monoclinic La2Ce3YN6 (C2/m) by ML-r2SCAN meta-GGA (remark: without LO-TO splitting) → highest-frequency Γ mode without LO–TO splitting 469 1/cm
tetragonal K2ZrSb2 (P-4m2) by ML-r2SCAN+rVV10 (remark: without LO-TO splitting) → highest-frequency Γ mode without LO–TO splitting 209 1/cm
Al6AsP3N2 (I-42d) by ML-r2SCAN+rVV10 (remark: without LO-TO splitting) → highest-frequency Γ mode without LO–TO splitting 642 1/cm
tetragonal Sb2MgS6 (P42/mnm) by ML-r2SCAN meta-GGA (remark: without LO-TO splitting) → highest-frequency Γ mode without LO–TO splitting 388 1/cm
tetragonal MgV2O4 (I41/a) by ML-r2SCAN+U (remark: without LO-TO splitting) → highest-frequency Γ mode without LO–TO splitting 667 1/cm
tetragonal HfZrMo (I4mm) by ML-r2SCAN meta-GGA (remark: without LO-TO splitting) → highest-frequency Γ mode without LO–TO splitting 204 1/cm
cubic MgZrIrIn (F-43m) by ML-r2SCAN meta-GGA (remark: without LO-TO splitting) → highest-frequency Γ mode without LO–TO splitting 277 1/cm
tetragonal BaAl2S4 (P4/nbm) by ML-r2SCAN+rVV10 (remark: without LO-TO splitting) → highest-frequency Γ mode without LO–TO splitting 520 1/cm
tetragonal Ti3PoSeO7 (I-4m2) by ML-r2SCAN meta-GGA (remark: without LO-TO splitting) → highest-frequency Γ mode without LO–TO splitting 772 1/cm
Y3V2Cu3O10 (P-6m2) by ML-r2SCAN+U (remark: without LO-TO splitting) → highest-frequency Γ mode without LO–TO splitting 754 1/cm
CsAgGeF6 (P4/nbm) by ML-r2SCAN+U (remark: without LO-TO splitting) → highest-frequency Γ mode without LO–TO splitting 627 1/cm
monoclinic Ca4Se3S (P2/c) by ML-r2SCAN+rVV10 (remark: without LO-TO splitting) → highest-frequency Γ mode without LO–TO splitting 267 1/cm
monoclinic Y3Nb4Tl2AsO14 (C2/m) by ML-r2SCAN meta-GGA (remark: without LO-TO splitting) → highest-frequency Γ mode without LO–TO splitting 851 1/cm
RhTe6Cl3 (R-3c) by ML-r2SCAN+rVV10 (remark: without LO-TO splitting) → highest-frequency Γ mode without LO–TO splitting 231 1/cm
MgSiN2 (Pna21) by ML-r2SCAN meta-GGA (remark: without LO-TO splitting) → highest-frequency Γ mode without LO–TO splitting 957 1/cm
rhombohedral Na7Nd6TcPO18 (R-3) by ML-r2SCAN meta-GGA (remark: without LO-TO splitting) → highest-frequency Γ mode without LO–TO splitting 784 1/cm
tetragonal Ca6MgTi2O11 (P4mm) by ML-r2SCAN meta-GGA (remark: without LO-TO splitting) → highest-frequency Γ mode without LO–TO splitting 750 1/cm
rhombohedral MgScZn2AgO5 (R-3m) by ML-r2SCANh (remark: without LO-TO splitting) → highest-frequency Γ mode without LO–TO splitting 671 1/cm
monoclinic Cu2NiTa2O8 (C2/c) by ML-r2SCAN+U (remark: without LO-TO splitting) → highest-frequency Γ mode without LO–TO splitting 832 1/cm
Be2TiO4 (R-3) by ML-r2SCAN+rVV10 (remark: without LO-TO splitting) → highest-frequency Γ mode without LO–TO splitting 952 1/cm
GaTa2V2Se8 (I-4) by ML-r2SCAN meta-GGA (remark: without LO-TO splitting) → highest-frequency Γ mode without LO–TO splitting 295 1/cm
Ba2ZrCoF10 (R32) by ML-r2SCAN meta-GGA (remark: without LO-TO splitting) → highest-frequency Γ mode without LO–TO splitting 545 1/cm
orthorhombic Ba4Sc2Si4Sb2O19 (Pmc21) by ML-r2SCANh (remark: without LO-TO splitting) → highest-frequency Γ mode without LO–TO splitting 1070 1/cm
tetragonal ZrBe6Ge3S14 (P42/nmc) by ML-r2SCAN+rVV10 (remark: without LO-TO splitting) → highest-frequency Γ mode without LO–TO splitting 627 1/cm